Estimates from a network trained on simulations for possibly hypothetical materials (not first-principles results).

rhombohedral Ba2Cu2IrO6 (0001) surface (R-3m) by ML-DFT-r2SCAN -> surface energy per unit area 0.68 J/m²
monoclinic TlSn4S8 (0 1 0) surface (C2/m) by ML-r2SCAN+rVV10 -> surface energy per unit area 0.29 J/m²
Y2O2(SeO4) (I41/acd), (110) surface by ML-r2SCAN+U -> surface energy per unit area 0.88 J/m²
orthorhombic MnPdPt (1 1 0) surface (Pnma) by ML-DFT-r2SCAN -> surface energy per unit area 1.79 J/m²
cubic CuCo5Se8 (2 1 1) surface (F-43m) by ML-DFT-r2SCAN -> surface energy per unit area 0.81 J/m²
HoS3 (Cmcm), (001) surface by ML-r2SCAN+rVV10 -> surface energy per unit area 0.26 J/m²
Be2GeTe4 (P-42c), (110) surface by ML-r2SCAN+rVV10 -> surface energy per unit area 0.52 J/m²
Hf2Pt7TiP3 (I-42m), (103) surface by ML-DFT-r2SCAN -> surface energy per unit area 1.51 J/m²
MnZr(BO3)2 (R-3), (11-23) surface by ML-r2SCAN+U -> surface energy per unit area 0.97 J/m²
tetragonal NiZnGa (1 1 5) surface (P4/nmm) by ML-r2SCAN+rVV10 -> surface energy per unit area 1.41 J/m²
orthorhombic LuZrZn (0 1 1) surface (Imma) by ML-DFT-r2SCAN -> surface energy per unit area 1.49 J/m²
YSbO4 (P21/c), (011) surface by ML-r2SCAN+rVV10 -> surface energy per unit area 1.39 J/m²